# Estimates from a network trained on simulations (not calculations)

formula, space group, system, method, remark, result
F2 O2 Se1, Pmc2₁, -, ML-r2SCAN and r2SCAN+rVV10, -, low-frequency dielectric constant 4.25
In0.3125Al0.6875As0.4375Sb0.5625/CdSe on AlSb(001), -, -, ML-HSE06 + SOC, this method failed a lab check, valence band offset (In₀.₃₁₂₅Al₀.₆₈₇₅As₀.₄₃₇₅Sb₀.₅₆₂₅ relative to CdSe) 1.01 eV
Ti₃VSn₂N₂ (titanium vanadium tin nitride), P3m1, (10-11) surface, ML-r2SCAN meta-GGA, -, surface energy 1.40 J m⁻²
CaLaAl₂Si (calcium lanthanum aluminum silicide), P4/mmm, -, ML-r2SCAN meta-GGA, -, G 39.2 GPa